At the ML-r²SCAN+rVV10 level, IrTe2Se6 in C2/m shows an unscreened plasma frequency of 1.81 eV. At the ML-r²SCAN+rVV10 level, BaGe3S4 in R3 shows an E_f of -0.81 eV atom⁻¹. According to ML-r²SCAN+rVV10, 1L MoSSe (Se side down) on a thallium (0001) electrode has an unrelaxed work of adhesion of 0.46 J m-2. At the ML model of a dielectric-dependent hybrid with spin–orbit coupling level, β-Al1.5In0.5O3/β-Al1.25In0.25Ga0.5O3 on β-Al0.75Ga1.25O3(−201) (remark: this method failed a lab check) shows an Ec(β-Al1.25In0.25Ga0.5O3) - Ec(β-Al1.5In0.5O3) of -0.20 eV. According to ML-r²SCAN with HSE06's shift, Bi2O3–ZrO2–Nb2O5 glass (34.5 mol% Bi2O3, 56.1 mol% ZrO2, 9.4 mol% Nb2O5) (remark: a learned potential made the glass; this method failed a lab check) has an estimated E_Tauc of 3.64 eV. At the ML-r2SCAN level, Sr3Al2O6 in P1 shows an average electron effective mass of 0.47 m₀. According to ML-r2SCAN, Ti5InSi2Ni7Sb3 in I4/mmm has an average linear thermal expansivity at T = 300 K of 9.5 ×10⁻⁶ K⁻¹. At the ML-r²SCAN+rVV10 level, Nb3Te4Se2 in P2/m shows a K0 of 35.9 GPa. According to ML-r2SCAN, La2Na5Ga in Amm2 has an unscreened plasma frequency of 1.81 eV. At the ML-r²SCAN+rVV10 level, PrHg (110) deposited on calcium fluoride (111) (remark: this method failed a lab check) shows a W_sep of 0.65 J m-2. According to ML-r²SCAN+rVV10 with HSE06 band edges, aluminum (100) on rubidium iodate (11-20) (remark: this method failed a lab check) has an n-type Schottky barrier of 1.05 eV. According to ML-r2SCAN, TiPb7O16 in P-4 has an isotope-pure κph at T = 300 K, averaged over directions (BTE, r2SCAN) of 2.95 W/mK. At the ML-r²SCAN+U+rVV10 level, Li2MnCl4 in Imma shows an average electron effective mass of 3.9 m₀. According to ML-r²SCAN+rVV10 with HSE06 band edges, a film of antimony (0001) on strontium fluoride (110) has an n-type Schottky barrier of 5.05 eV. At the ML-r²SCAN+rVV10 with HSE06 band edges level, discandium carbide (0001) on Ge2As2Te5 (0001) (remark: this method failed a lab check) shows an n-type Schottky barrier of -0.15 eV. According to ML-r2SCAN, a (1 0 0)-oriented yttrium thiophosphate surface in I41/acd (from the bulk band edges) has an ionization potential of 6.50 eV.